# Values estimated by a neural network for real and hypothetical materials (not simulated directly)

Zr(UO4)2 (No. 62) / ML-r2SCAN meta-GGA / vibrational frequency with the highest IR intensity 498 cm⁻¹